A fitted model's guesses (not first-principles results).

compound, space group, functional, result
ZrCuMo, Imma, ML-r²SCAN, stiffness coefficient c12 121 GPa
Tl2GeS2, "Immm, No. 71", ML-r²SCAN shifted to the HSE06 gap, refractive index n (λ → ∞) 3.35
FePaMoO6, "P4_2nm, No. 102", ML-r²SCAN+U, largest gap in the phonon spectrum 25 cm⁻¹
BaPtGa3, I4mm, ML-r²SCAN, localized surface plasmon resonance quality factor −ε_1/ε_2 at 633 nm 0.87